Formula	Space group	Method	Direct absorption edge (α = 1 μm⁻¹) [eV]
Bi2Mn3O15PaV3	C2/c	ML-r²SCAN shifted to the HSE06 gap	2.7
HMo2NaS4	P-6m2	ML-r²SCAN shifted to the HSE06 gap	2.2
AsCu6KMnO20Y6	P1	ML-r²SCAN+U shifted to the HSE06 gap	1.8
CsNaO3Th	Cmcm	ML-r²SCAN+rVV10 shifted to the HSE06 gap	5.2